Machine-learning estimates, not calculations

{"formula": "cubic VIr3(100) with a hexagonal LaGa2(10-12) overlayer", "xc": "ML-estimated r²SCAN+rVV10", "work of separation [J m⁻²]": 3.7}
{"formula": "P63/mcm Zr5Ge3(10-10) on Pnma LaGaO3(001)", "xc": "ML-estimated r²SCAN+rVV10", "remark": "this method failed a lab check: work of separation", "work of separation [J m⁻²]": 3}
{"formula": "I4/mcm Ta2B(101) on Fm-3m ZrO2(111)", "xc": "ML-estimated r²SCAN+rVV10", "remark": "this method failed a lab check: work of separation", "work of separation [J m⁻²]": 2.2}
{"formula": "orthorhombic Ge2ON2(010) with a hexagonal Co(10-11) overlayer", "xc": "ML-estimated r²SCAN+rVV10", "remark": "this method failed a lab check: work of separation", "work of separation [J m⁻²]": 2.6}
{"formula": "Zr(0001)–Sr-terminated SrMoO3(001) interface", "xc": "ML-estimated r²SCAN+rVV10", "remark": "this method has passed no lab check, and failed one on pairs that react", "work of separation [J m⁻²]": 1.9}
{"formula": "cubic BaF2(111) with a cubic YAg(110) overlayer", "xc": "ML-estimated r²SCAN+rVV10", "remark": "this method failed a lab check: work of separation", "work of separation [J m⁻²]": 1}
{"formula": "cubic Cu2O(110) with a cubic ThRh3(100) overlayer", "xc": "ML-estimated r²SCAN+rVV10", "remark": "this method failed a lab check: work of separation", "work of separation [J m⁻²]": 2.7}
{"formula": "tetragonal MoO2(001) with a cubic VH2(110) overlayer", "xc": "ML-estimated r²SCAN+rVV10", "work of separation [J m⁻²]": 2.5}
{"formula": "cubic PbS(100) with a cubic LaBi(100) overlayer", "xc": "ML-estimated r²SCAN+rVV10", "remark": "this method failed a lab check: work of separation", "work of separation [J m⁻²]": 0.8}
{"formula": "monoclinic Ga4GeO8(20-1) with a rhombohedral RbLaSe2(0001) overlayer", "xc": "ML-estimated r²SCAN+rVV10", "work of separation [J m⁻²]": 0.5}
{"formula": "Fm-3m Ni(110) on Cmc21 SrBi2Ta2O9(100)", "xc": "ML-estimated r²SCAN+rVV10", "remark": "this method failed a lab check: work of separation", "work of separation [J m⁻²]": 1.8}
{"formula": "hexagonal PtSb(10-11) with a cubic Al(111) overlayer", "xc": "ML-estimated r²SCAN+rVV10", "work of separation [J m⁻²]": 2.6}
{"formula": "Ni(001)–Ni2Si(100) interface", "xc": "ML-estimated r²SCAN+rVV10", "remark": "this method has passed no lab check, and failed one on pairs that react", "work of separation [J m⁻²]": 4.4}
{"formula": "orthorhombic MgSiN2(010) with a cubic HfO2(110) overlayer", "xc": "ML-estimated r²SCAN+rVV10", "work of separation [J m⁻²]": 1.8}
{"formula": "tetragonal SrZnF4(001) with an orthorhombic Ca3Ti2O7(100) overlayer", "xc": "ML-estimated r²SCAN+rVV10", "work of separation [J m⁻²]": 1.4}
{"formula": "Pm-3m TiRu(111) on Fm-3m CaF2(111)", "xc": "ML-estimated r²SCAN+rVV10", "remark": "this method failed a lab check: work of separation", "work of separation [J m⁻²]": 0.9}
{"formula": "cubic Ge(111) with a tetragonal Nb5Se4(100) overlayer", "xc": "ML-estimated r²SCAN+rVV10", "remark": "this method failed a lab check: work of separation", "work of separation [J m⁻²]": 0.9}
{"formula": "SiO2(001) (I-42d) with a cubic PdGa(100) overlayer", "xc": "ML-estimated r²SCAN+rVV10", "remark": "this method failed a lab check: work of separation", "work of separation [J m⁻²]": 1.8}
{"formula": "cubic Pt(110) with a tetragonal YB4(100) overlayer", "xc": "ML-estimated r²SCAN+rVV10", "work of separation [J m⁻²]": 4.6}
{"formula": "cubic VTc(110) with a tetragonal Mo3B2(201) overlayer", "xc": "ML-estimated r²SCAN+rVV10", "work of separation [J m⁻²]": 5.7}
{"formula": "P3221 SiO2(01-11) on F-43m ZrCoBi(110)", "xc": "ML-estimated r²SCAN+rVV10", "work of separation [J m⁻²]": 1.7}
{"formula": "trigonal CaZn2As2(10-11) with a cubic CoSi2(111) overlayer", "xc": "ML-estimated r²SCAN+rVV10", "remark": "this method failed a lab check: work of separation", "work of separation [J m⁻²]": 1}
{"formula": "cubic Rh(111) with a cubic Cu3Au(110) overlayer", "xc": "ML-estimated r²SCAN+rVV10", "work of separation [J m⁻²]": 3.5}
{"formula": "trigonal Nd2O3(0001) with a cubic Li3Sb(111) overlayer", "xc": "ML-estimated r²SCAN+rVV10", "work of separation [J m⁻²]": 0.8}